Output of a DFT surrogate for materials that may not exist:

BeW/HfO2 interface; ML-r2SCAN (remark: a learned potential made the glass; this method failed a lab check); EWF: 3.76 eV
CaNi4SnP2 in P4/mmm; ML-r2SCAN; free-carrier plasma frequency: 4.56 eV
orthorhombic MgAlBO4 in Imma; ML-r2SCAN; effective mass of electrons: 0.46 m_0
triclinic Li4WO5 in P-1, H interstitial (H(i)); ML-HSE06 (remark: further charges may be stable); (+1/0) donor level above the valence band: 4.00 eV
anti-PbCl2-type Cs2S (100) contacted by α-MoB (001); ML-r²SCAN+rVV10 with HSE06 band edges (remark: this method failed a lab check); n-type Schottky barrier: 2.73 eV
MgPd2In in Fm-3m, (211) surface; ML-r2SCAN; surface formation energy: 1.29 J/m^2
RuAsP in P21/c; ML-vdW-DF-cx; estimated bandgap energy: 0.41 eV
amorphous 64.9MgO–29.1La2O3–6.1Al2O3 (mol%); ML-r2SCAN (remark: a learned potential made the glass); energy of formation (E_form): -3.14 eV/atom